Within ML-r2SCAN+rVV10, orthorhombic NiSi(001) on a cubic ZrC(100) substrate is found to have an interfacial contact potential of 0.5 eV. Within ML-r2SCAN+rVV10, P63/mcm Zr5Si3(0001) on Pm-3n Mo3Ga(110) is found to have an interfacial contact potential of -0.6 eV. Within ML-r2SCAN+rVV10, cubic TaC(100) on an orthorhombic NiB(010) substrate is found to have an interfacial contact potential of -1.5 eV. Within ML-r2SCAN+rVV10, cubic LiGa(100) on a tetragonal BaNb7O9(001) substrate is found to have an interfacial contact potential of 0.7 eV.